At the ML-HSE06 level, Sr2PdPtO6 (#148) shows an optical permittivity ε_opt of 11.

At the ML-HSE06 level, KNaSO4 (#164) shows an optical permittivity ε_opt of 2.2.

According to ML-HSE06, V7Cu4AsO24 (#149) has an optical permittivity ε_opt of 4.4.

At the ML-r2SCAN level, Lu2SnO4 (#19) shows an optical permittivity ε_opt of 5.1.

At the ML-HSE06 level, KHAsO3 (P21/c) shows an optical permittivity ε_opt of 2.5.

At the ML-PBEsol+U level, La2Mn2O7 (Fd-3m) shows an optical permittivity ε_opt of 9.

According to ML-r2SCAN, Al(SO4)Cl (#15) has an optical permittivity ε_opt of 2.6.

According to ML-r2SCANh, Ge3Se4 (#14) has an optical permittivity ε_opt of 10.

According to ML-r2SCAN and r2SCAN+rVV10, CrS3 (#1) has an optical permittivity ε_opt of 9.

According to ML-r2SCAN, MgGeO4·H2O (#15) has an optical permittivity ε_opt of 2.7.

At the ML-HSE06 level, Ba24Bi8Pt3I18Br18 (C2) shows an optical permittivity ε_opt of 4.6.

At the ML-r2SCAN level, Li9In5B2P6O30 (#115) shows an optical permittivity ε_opt of 2.9.

According to ML-r2SCAN, Ga2MoO6 (#136) has a r2SCAN-calculated ε_inf of 6.0.

According to ML-HSE06, CaCuCoF6 (#5) has an optical permittivity ε_opt of 2.2.

According to ML-HSE06, Na2U2SiO8F2 (I41/amd) has an optical permittivity ε_opt of 2.8.

At the ML-HSE06 level, Rb4Al5Ga2SbN6O5 (I-4m2) shows an optical permittivity ε_opt of 3.7.

According to ML-r2SCAN, BiEuLa2O6 (#11) has a r2SCAN-calculated ε_inf of 5.3.

According to ML-r2SCAN, Sr2IrTaO6 (#87) has an optical permittivity ε_opt of 5.8.

At the ML-r2SCAN level, Al5O3(PO4)3 (#5) shows a r2SCAN-calculated ε_inf of 2.3.

At the ML-r2SCAN+U and HSE06 level, Fe(SeO4)F (#15) shows an optical permittivity ε_opt of 3.3.

At the ML-HSE06 level, SrTaF7 (#205) shows an optical permittivity ε_opt of 2.4.

At the ML-r2SCAN level, YBeSiBO6 (#2) shows an optical permittivity ε_opt of 3.2.

According to ML-r2SCAN and r2SCAN+rVV10, Sr2SnSb2 (#36) has an optical permittivity ε_opt of 13.

At the ML-HSE06 level, ordered SiTe1.25Se0.75 (#120) shows an optical permittivity ε_opt of 5.3.

At the ML-r2SCAN and r2SCAN+rVV10 level, YAgTeSe (R-3m) shows an optical permittivity ε_opt of 8.

According to ML-r2SCAN, Al2Cd5Te7Se (#5) has a r2SCAN-calculated ε_inf of 7.1.

According to ML-r2SCAN, ordered TlW1.5Mo0.5O6 (#2) has an optical permittivity ε_opt of 6.4.

According to ML-HSE06, on the structure from r2SCAN+U, ordered Cs0.25Rb0.75Na2CrS4 (#71) has an optical permittivity ε_opt of 4.1.

At the ML-r2SCAN level, Ca5MnO6 (C2/m) shows a r2SCAN-calculated ε_inf of 3.7.

According to ML-r2SCAN, LiAlGeSiN4 (I-4) has an optical permittivity ε_opt of 4.5.

According to ML-r2SCAN and r2SCAN+rVV10, Li2NbVS4 (#51) has an optical permittivity ε_opt of 11.

According to ML-PBEsol+U, Ca2Al3Cr2AsO14 (#2) has an optical permittivity ε_opt of 4.3.